Sr4Mo3S7 [Fm-3m], neutral S vacancy, S-rich
functional: ML-r2SCAN meta-GGA
ΔEf: 4.2 eV

monolayer PdS2 on a Sn(101) electrode
functional: ML-r2SCAN+rVV10
unrelaxed work of separation W_sep: 0.4 J/m²

Cr1 O6 V2 [No. 31]
functional: ML-r2SCAN+U, with HSE06's ε∞
low-frequency dielectric constant: 30

Si1 Ti2 (001) [No. 140]
functional: an ML model of the study of adsorption in HSE06 (starting from r2SCAN's structures)
HSE06 adsorption energy of O: -3.2 eV

Mg3ScCuAu6 [Amm2], (100) surface
functional: ML-r2SCAN meta-GGA
work function: 4.2 eV

Nb1 Ni1 Sb1 [No. 216], V_Sb defect, in the growth regime where the defect forms most readily
functional: ML-r2SCAN with HSE06 band edges
remark: further charges may be stable
formation energy for EF in the middle of the band gap: 3.9 eV

Y12Ge5S28 [P1]
functional: ML-r2SCAN meta-GGA
shear elastic modulus: 31 GPa

C6H5K2LiO7 [No. 2], V_H defect
functional: ML-HSE06 hybrid DFT
remark: further charges may be stable
trap level Et − Ev (1+/0): 2.9 eV